All results below come from a machine-learned surrogate that estimates what the named method would give; none is a calculation or measurement. Some random noise has been added.

For the work of separation (relaxed, with the impurity staying on whichever surface gives the lower energy) for the RuAl(110)-on-fluorite-structured CaF2(110) interface carrying S at an areal density of 3.6 nm^-2 (remark: this method failed a lab check: a work of adhesion's change between two substrates), the ML-r2SCAN+rVV10 value is 0.5 J/m2.
The E_bind for neutral pair from neutral constituents (> 0 is attractive) for the platinum-scandium pair (Pt_i–Sc_i) in cubic cadmium(II) telluride, according to ML-HSE06, is 1.68 eV.
Modelling the Sn(100)/FeB-structured TiSi(210) interface after the addition of S at a coverage of 1/4 ML (remark: this method has passed no lab check, and failed one on pairs that react) with ML-r2SCAN+rVV10, one finds that the work of adhesion (energy per area to part the interface into relaxed surfaces, leaving the impurity where the energy is lower) is about 0.8 J/m2.
For In(101) on FeB-structured TiSi(210) with an amount of C equivalent to 1/2 ML trapped beneath the film (remark: this method has passed no lab check, and failed one on pairs that react), ML-r2SCAN+rVV10 gives the relaxed work of separation as about 1.2 J/m2.
Applied to the Cr(110)-on-anti-CdI2-structured Ta2C(01-12) interface carrying H at a coverage of 0.42 ML (remark: this method has passed no lab check, and failed one on pairs that react), ML-r2SCAN+rVV10 gives the relaxed separation energy per unit area as 3.17 J/m2.
Using ML-HSE06, we find that the E_bind for neutral pair from neutral constituents (positive = bound) for a N-site vacancy neighboring the Mo interstitial in h-boron nitride (No. 194) is 3.9 eV.
Using ML-HSE06, we find that the binding energy (positive if they attract) (between neutral defects) for the Sn_Ge–W_Ge pair in zinc-blende Si0.5Ge0.5 (ordered alloy) is -0.13 eV.
Within the ML-r2SCAN approximation, the segregation energy for the a-Al2O3/Si(100) heterointerface hosting one Ti atom in an interstitial position (remark: an idealized interface; a learned potential made the glass) takes the value -0.5 eV.
Question: For a defect pair of Ge-site Pd and Cu in an interstitial position in zinc blende SiGe (modeled as an ordered alloy), what is the binding energy for neutral defects (energy cost of separating the pair) in ML-HSE06? Answer: 1.5 eV.
Based on ML-r2SCAN+rVV10, the relaxed work of adhesion for the Ni(111)-on-Hf-terminated orthorhombic perovskite-structured SrHfO3(010) interface carrying N at 8.0 atoms per nm² (remark: this method failed a lab check: a work of adhesion's change between two substrates) is estimated at 1.20 J/m2.
System: Rh(111) in contact with rock salt-structured TiN(001) across an interface containing O at 0.73 monolayer coverage (remark: this method has passed no lab check, and failed one on pairs that react); functional: ML-r2SCAN+rVV10; relaxed interfacial work of separation: 1.56 J/m2.
Method: ML-HSE06; property: E_bind (neutral defects, positive if bound); structure: the platinum–antimony complex (Pt_i–Sb_Si) in zinc-blende SiGe (an ordered alloy); value: 0.3 eV.
Applied to the Bi(0001)/ruthenium diboride-structured OsB2(110) interface after the addition of S at an areal density of 9.0 nm^-2 (remark: not checked against measurements), ML-r2SCAN gives the work of separation after relaxation as 0.28 J/m2.
Turning to a defect pair of interstitial molybdenum and a substitutional yttrium dopant (Mo<sub>i</sub>–Y<sub>Ge</sub>) in Ge, the ML-HSE06 binding energy (isolated defects minus complex) for neutral pair from neutral constituents amounts to 2.0 eV.
